crystal; symmetry; theory; E_coh with spin-orbit coupling [eV/atom]
Sr2IrAl7; P-4m2, tetragonal; ML-r²SCAN; 3.9